{"formula": "non-crystalline 40.7TiO2·19.8P2O5·26.3SiO2·13.2GeO2", "xc": "ML-r2SCAN with HSE06's shift", "remark": "a learned potential made the glass; this method failed a lab check", "estimated Tauc gap [eV]": 4.42}